Surrogate-model predictions

formula  functional  remark  result
ScB<sub>12</sub>(110) on a ZnTiO<sub>3</sub>(10-14) substrate  ML-predicted r2SCAN+rVV10  this method failed a lab check: work of separation  work of separation per unit area 2.7 J m⁻²
hexagonal Co(10-11) on a V(100) substrate  ML-predicted r2SCAN+rVV10  -  work of separation per unit area 4.5 J m⁻²
Fm-3m Pt(110) on P3121 AlAsO4(01-12)  ML-predicted r2SCAN+rVV10  this method failed a lab check: work of separation  work of separation per unit area 1.6 J m⁻²
TiN(100) on a Be(0001) substrate  ML-predicted r2SCAN+rVV10  -  work of separation per unit area 1.6 J m⁻²
Nb<sub>4</sub>N<sub>5</sub>(001) on an In(110) substrate  ML-predicted r2SCAN+rVV10  -  work of separation per unit area 1 J m⁻²
I4/mmm Sr4P2O(101) on I222 Ag2BaSnSe4(010)  ML-predicted r2SCAN+rVV10  -  work of separation per unit area 0.6 J m⁻²
Ru<sub>5</sub>Si<sub>3</sub>(010) on a Ba<sub>2</sub>ZrO<sub>4</sub>(001) substrate  ML-predicted r2SCAN+rVV10  this method failed a lab check: work of separation  work of separation per unit area 1.7 J m⁻²
Ti<sub>5</sub>Te<sub>4</sub>(110) on a Ga<sub>4</sub>GeO<sub>8</sub>(001) substrate  ML-predicted r2SCAN+rVV10  this method failed a lab check: work of separation  work of separation per unit area 1 J m⁻²
R-3m LaSb5O12(10-14) on P-3m1 La2O3(0001)  ML-predicted r2SCAN+rVV10  -  work of separation per unit area 1.1 J m⁻²
AuSn(10-10) on a TiW(100) [bcc (100)] substrate  ML-predicted r2SCAN+rVV10  -  work of separation per unit area 3.1 J m⁻²
Ti<sub>5</sub>Se<sub>4</sub>(110) on a K(110) substrate  ML-predicted r2SCAN+rVV10  -  work of separation per unit area 0.6 J m⁻²
MgB<sub>4</sub>(100) on a hexagonal CdSe(10-10) substrate  ML-predicted r2SCAN+rVV10  -  work of separation per unit area 1 J m⁻²
SrPd<sub>2</sub>(100) on a Na<sub>2</sub>S(111) substrate  ML-predicted r2SCAN+rVV10  this method failed a lab check: work of separation  work of separation per unit area 0.8 J m⁻²
TaGe<sub>2</sub>(0001) on a SrTl(111) substrate  ML-predicted r2SCAN+rVV10  -  work of separation per unit area 1.8 J m⁻²
I4/mmm OsAl2(101) on Pa-3 RuTe2(111)  ML-predicted r2SCAN+rVV10  -  work of separation per unit area 2.4 J m⁻²
P63/mmc Ti(0001) on Cc Ga2Se3(010)  ML-predicted r2SCAN+rVV10  this method failed a lab check: work of separation  work of separation per unit area 2.7 J m⁻²
Y(0001)–HfSiO<sub>4</sub>(101) interface  ML-predicted r2SCAN+rVV10  this method failed a lab check: a work of adhesion's change between two substrates  interface separation energy 2 J m⁻²
BeSe(100) on a BaGeF<sub>6</sub>(01-12) substrate  ML-predicted r2SCAN+rVV10  -  work of separation per unit area 0.8 J m⁻²
Cu(001)–BaSO<sub>4</sub>(100) interface  ML-predicted r2SCAN+rVV10  this method failed a lab check: a work of adhesion's change between two substrates  interface separation energy 0.6 J m⁻²
Pm(0001) on a Co<sub>2</sub>B(211) substrate  ML-predicted r2SCAN+rVV10  -  work of separation per unit area 3.6 J m⁻²
Zr<sub>3</sub>Si(110) on a Ta<sub>2</sub>AlC(0001) substrate  ML-predicted r2SCAN+rVV10  -  work of separation per unit area 4.6 J m⁻²
PdGe(101) on a cubic CdS(110) substrate  ML-predicted r2SCAN+rVV10  this method failed a lab check: work of separation  work of separation per unit area 0.9 J m⁻²
Pnma Co2Si(101) on P4/mbm V3B2(201)  ML-predicted r2SCAN+rVV10  -  work of separation per unit area 5.3 J m⁻²
NiSb<sub>2</sub>(010) on a KErS<sub>2</sub>(0001) substrate  ML-predicted r2SCAN+rVV10  this method failed a lab check: work of separation  work of separation per unit area 0.3 J m⁻²